Within ML-HSE06, Na3Yb6Ni2Ag2Br20 (Cmmm) is found to have a predicted band gap of 1.24 eV.
Sr2Al2S5 (Fmmm) was studied in ML-evGW0, where its predicted band gap equals 4.63 eV.
Na2Ba(O2)(SO4) (Cmc21) was studied in ML-HSE06, where its predicted band gap equals 4.29 eV.
Sr4Mg2As2Se3 (P-3m1) was studied in ML-HSE06, where its predicted band gap equals 2.08 eV.